compound  symmetry  method  colour CIELAB (L*)
Zr2AuN  Cmcm  ML-r²SCAN  79.0
Sc$_3$B$_2$  P4/mbm  ML-r²SCAN  72.7